Surrogate-model predictions

| Compound | Space group | Case | Theory | Result |
|---|---|---|---|---|
| θ-Al2O3 | - | interstitially diffusing Cr carrying total charge +2 | surrogate r2SCAN | long-range migration barrier 0.79 eV |
| In2O3 | Ia-3 | interstitial Si diffusion, bixbyite, charge +2 | ML-estimated r2SCAN | migration barrier 1.56 eV |
| Y3Al5O12 | - | S on the O site paired with a O vacancy, q = 0, garnet | surrogate r2SCAN | hopping barrier for long-range diffusion 3.65 eV |
| ZnO | P63mc | -1 state of vacancy-mediated Mo_Zn (V_Zn partner), wurtzite | ML-HSE06 | rate-limiting migration barrier 1.54 eV |
| Cu2O | Pn-3m | +3 state of As interstitial, cuprite | ML-r2SCAN | diffusion barrier 0.82 eV |
| ZrO2 | P21/c | Fe(i) [+1], monoclinic | ML-estimated HSE06 | hopping barrier for long-range diffusion 2.65 eV |
| CdTe | F-43m | vacancy-mediated I_Te (V_Te partner) in the +3 charge state, zinc-blende | surrogate r2SCAN | energy barrier for diffusion (excluding formation) 1.28 eV |
| Ge | Fd-3m | +2 state of Ca on Ge moving with a neighbouring V_Ge, diamond-cubic | ML-r2SCAN | diffusion barrier 1.74 eV |
| fluorite CaF2 | - | B_Ca-V_Ca pair in charge state -1 | ML-estimated HSE06 | migration enthalpy 1.64 eV |
| HfO2 | - | Ni interstitial carrying total charge +3, monoclinic | ML-r2SCAN | migration barrier 3.58 eV |
| YF3 | Pnma | arsenic migration by the interstitial mechanism, orthorhombic, charge +5 | ML-estimated HSE06 | energy barrier for diffusion (excluding formation) 2.13 eV |
| BAs | F-43m | Si interstitial [+4], zinc-blende | ML-estimated r2SCAN | migration enthalpy 2.53 eV |
| ZnSe | F-43m | Re migration by the vacancy mechanism, zinc-blende, on Zn's site, paired with a vacancy of Zn, charge -1 | ML-predicted r2SCAN | migration enthalpy 1.83 eV |
| SiC | - | In on the C site paired with a C vacancy in the +1 charge state, 3C | surrogate r2SCAN | migration barrier 7.15 eV |
| WSe2 | P63/mmc | interstitial chromium diffusion, bulk 2H, charge +1 | ML-HSE06 | kinetic barrier to long-range diffusion 0.89 eV |
| SnO | - | Co interstitial in charge state +3, tetragonal | ML-estimated r2SCAN | migration energy 1.01 eV |
| Sc2O3 | Ia-3 | migration of interstitial selenium, bixbyite, charge +6 | estimated HSE06 | activation energy for migration 2.69 eV |
| ZnTe | - | mobile interstitial Ru [+3], zinc-blende | estimated r2SCAN | activation energy for migration 1.18 eV |
| TiN | Fm-3m | vacancy-mediated Ba diffusion, rock-salt, on N's site, paired with a vacancy of N | surrogate r2SCAN | migration barrier 3.67 eV |
| AlAs | F-43m | Se migration by the vacancy mechanism, zinc-blende, on As's site, paired with a vacancy of As, charge -2 | ML-r2SCAN | migration barrier 2.96 eV |
| ZrSiO4 | - | C_int(-2), zircon-type | ML-predicted r2SCAN | migration energy 1.24 eV |
| CoSi2 | Fm-3m | Nb migration by the vacancy mechanism, fluorite-type, on Si's site, paired with a vacancy of Si | ML-estimated r2SCAN | rate-limiting migration barrier 2.05 eV |
| bixbyite Y2O3 | - | interstitial Cl atom [+3] | ML-estimated HSE06 | kinetic barrier to long-range diffusion 2.05 eV |
| La2O3 | P-3m1 | mobile interstitial I in the +3 charge state, hexagonal | estimated r2SCAN | migration energy 1.54 eV |